At the ML-r²SCAN level, the (310) surface of Ag6Se2S (space group P42/mnm) shows a surface energy per unit area of 0.29 J/m^2.
At the ML-r2SCAN+rVV10 level, the monoclinic NbFrCl6 (11-1) surface (space group C2/c) shows a surface energy per unit area of 0.19 J/m^2.
According to ML-r2SCAN+rVV10, the orthorhombic Li3BO (011) surface (space group Immm) has a surface energy per unit area of 0.57 J/m^2.
At the ML-r²SCAN level, the hexagonal SnNbTiB3 (0001) surface (space group P-6m2) shows a surface energy per unit area of 0.31 J/m^2.
At the ML-r²SCAN level, the trigonal Ir7Ca8 (20-21) surface (space group P-3m1) shows a surface energy per unit area of 0.86 J/m^2.
According to ML-r²SCAN, the rhombohedral Pd2In7Zr5Mg2 (11-20) surface (space group R3m) has a surface energy per unit area of 1.25 J/m^2.
At the ML-r²SCAN level, the trigonal PtCdAg (0001) surface (space group P-3m1) shows a surface energy per unit area of 0.89 J/m^2.
According to ML-r²SCAN, the rhombohedral GaInMg3O6 (11-26) surface (space group R3m) has a surface energy per unit area of 1.45 J/m^2.
According to ML-r²SCAN, the rhombohedral AlNi3Ho2 (10-10) surface (space group R-3m) has a surface energy per unit area of 1.62 J/m^2.
At the ML-r²SCAN level, the rhombohedral CuBe2Sm3GeSeS8 (0001) surface (space group R3m) shows a surface energy per unit area of 0.52 J/m^2.
According to ML-r²SCAN, the hexagonal Ti3Si3SbO (10-10) surface (space group P-6) has a surface energy per unit area of 0.99 J/m^2.
At the ML-r²SCAN level, the (102) surface of CdHgZn2Se4 (space group I-42m) shows a surface energy per unit area of 0.33 J/m^2.
According to ML-r2SCAN+rVV10, the orthorhombic AlHg2AgS4 (110) surface (space group Pmn2_1) has a surface energy per unit area of 0.36 J/m^2.
According to ML-r²SCAN, the tetragonal ZrHf2Si2 (310) surface (space group P4/mbm) has a surface energy per unit area of 2.22 J/m^2.
At the ML-r²SCAN level, the (031) surface of Se5Cd3 (space group Pmma) shows a surface energy per unit area of 0.33 J/m^2.
At the ML-r²SCAN level, the orthorhombic AgAl5 (021) surface (space group Cmmm) shows a surface energy per unit area of 0.93 J/m^2.
At the ML-LDA level, the (211) surface of Mg2Ge (space group I4/mcm) shows a surface energy per unit area of 0.89 J/m^2.
At the ML-r²SCAN level, the monoclinic Rh3CaP2 (001) surface (space group C2/m) shows a surface energy per unit area of 1.49 J/m^2.
According to ML-r²SCAN, the (131) surface of CaMg7Be8S4Se12 (space group P1) has a surface energy per unit area of 0.49 J/m^2.
According to ML-PBEsol, the tetragonal Mo3Ge2 (201) surface (space group P4/mbm) has a surface energy per unit area of 1.70 J/m^2.
According to ML-r2SCAN+rVV10, the monoclinic MgCuSi23Ru2O53 (11-1) surface (space group C2) has a surface energy per unit area of 1.43 J/m^2.
According to ML-r²SCAN, the orthorhombic P6Ru12C2N (010) surface (space group Fmm2) has a surface energy per unit area of 1.78 J/m^2.
At the ML-r²SCAN level, the (12-1) surface of Mg16Zn7SnO8Se16 (space group Pm) shows a surface energy per unit area of 0.54 J/m^2.
According to ML-r²SCAN, the (001) surface of BeB2O4 (space group P21/m) has a surface energy per unit area of 0.77 J/m^2.
At the ML-r²SCAN level, the monoclinic RuMgLaSrO6 (010) surface (space group Pc) shows a surface energy per unit area of 1.39 J/m^2.
At the ML-r2SCAN+rVV10 level, the (100) surface of RbTa2S4 (space group Pmmn) shows a surface energy per unit area of 0.43 J/m^2.
According to ML-r2SCAN+rVV10, the (101) surface of CuSc2SbTe2 (space group P2/m) has a surface energy per unit area of 0.59 J/m^2.
At the ML-PBEsol level, the monoclinic V6Nb12CaBa2O21 (31-2) surface (space group C2/m) shows a surface energy per unit area of 1.46 J/m^2.
According to ML-r2SCAN+rVV10, the (10-10) surface of Si(SO4)2 (space group P31) has a surface energy per unit area of 0.46 J/m^2.
According to ML-r²SCAN, the (31-1) surface of monoclinic boron bismuthide (BBi) (space group C2/m) has a surface energy per unit area of 0.20 J/m^2.
At the ML-r²SCAN level, the tetragonal Mn5Nb4Hf (103) surface (space group P4/mmm) shows a surface energy per unit area of 2.73 J/m^2.
At the ML-r2SCAN+rVV10 level, the monoclinic SbSnP2Br (201) surface (space group C2/m) shows a surface energy per unit area of 0.28 J/m^2.